Properties predicted by machine learning for real and hypothetical materials (not calculations).

When Rh(111) on PtSi(111) (MnP structure) is calculated with ML-r²SCAN+rVV10 (remark: this method failed a lab check), the interfacial cleavage energy is 3.92 J m-2.